Ge3RhSc2 in P42/nbc
functional: ML-r²SCAN
room-temperature resistivity: 53 μΩ cm

La11Zn12Ni5Ir11 in P-3m1
functional: ML-r²SCAN
formation energy: -0.58 eV/atom

Al in Fm-3m, dilute Au solute
functional: ML-r²SCAN
solution energy relative to the elemental solute: -0.47 eV

IrSbTh in P63mc, (20-21) surface
functional: ML-r²SCAN
γ_surf: 1.10 J/m^2

film of hexagonal TaSi2 (10-11) on orthorhombic FeP2 (010), lattice match 2
functional: ML-r2SCAN+rVV10 with HSE06 band edges
remark: this method failed a lab check
barrier height Φ_Bn: 0.30 eV

B6CaHfMg6O18 in R-3
functional: ML-r²SCAN
estimated band gap: 5.68 eV

AlInNiS4 in R32
functional: ML-r²SCAN
remark: without LO-TO splitting
highest Γ-point phonon frequency: 460 cm⁻¹

melt-quenched amorphous Al18.4Si16.2Y2.2O63.2
functional: ML-HSE
remark: a learned potential made the glass
estimated gap with tail states: 5.65 eV